Machine-learning estimates, not calculations

With ML-predicted r2SCAN+rVV10, we obtain for fcc Rh(100) covered by cubic ScPt3(100) an interface separation energy of 4.49 J m-2.
Calculations on Pm-3m K3AuO(100) on R-3c Cr2O3(01-12) with ML-predicted r2SCAN+rVV10 yield an interface separation energy of 0.82 J m-2.
Calculations on orthorhombic Hf3AlN(010) covered by hexagonal Ti(0001) with ML-predicted r2SCAN+rVV10 yield an interface separation energy of 4.01 J m-2.
Calculations on tetragonal Ti5Se4(100) covered by cubic Ca(111) with ML-predicted r2SCAN+rVV10 yield an interface separation energy of 1.06 J m-2.
With ML-predicted r2SCAN+rVV10, we obtain for R-3m Ti5Al2C3(0001) on Pm-3m PrCd(111) an interface separation energy of 2.69 J m-2.
With ML-predicted r2SCAN+rVV10, we obtain for Pnma Sb2S3(100) on I-42d CdSnP2(100) an interface separation energy of 0.5 J m-2.
Calculations on Mg(0001)/ScN(001) with ML-predicted r2SCAN+rVV10 (remark: this method failed its lab check) yield a work of interfacial separation per unit area of 0.97 J m-2.
With ML-predicted r2SCAN+rVV10, we obtain for Pbcn V2C(110) on Fm-3m Yb(100) an interface separation energy of 2.55 J m-2.
Calculations on Fd-3m NdPt2(110) on Fd-3m ZrMo2(110) with ML-predicted r2SCAN+rVV10 yield an interface separation energy of 4.66 J m-2.
With ML-predicted r2SCAN+rVV10, we obtain for Fm-3m Rh(110) on Pbcn V2C(010) an interface separation energy of 5.5 J m-2.
Calculations on zircon-type HfSiO4(100) covered by hcp Lu(10-11) with ML-predicted r2SCAN+rVV10 (remark: this method failed a lab check: work of separation) yield an interface separation energy of 1.9 J m-2.
With ML-predicted r2SCAN+rVV10, we obtain for Pnma InSbS3(001) on P63mc AlN(10-10) an interface separation energy of 0.99 J m-2.
Calculations on C-type Dy2O3(110) covered by tetragonal Nb5Te4(110) with ML-predicted r2SCAN+rVV10 (remark: this method failed a lab check: work of separation) yield an interface separation energy of 0.78 J m-2.
With ML-predicted r2SCAN+rVV10, we obtain for tetragonal TiAl3(001) covered by cubic LaRu2(111) an interface separation energy of 2.87 J m-2.
Calculations on NiAl(110)/SrVO3(110) with ML-predicted r2SCAN+rVV10 (remark: this method has passed no lab check, and failed one on pairs that react) yield a work of interfacial separation per unit area of 1.05 J m-2.
With ML-predicted r2SCAN+rVV10, we obtain for face-centered cubic Ni(111) covered by hexagonal NbAu2(11-20) an interface separation energy of 4.11 J m-2.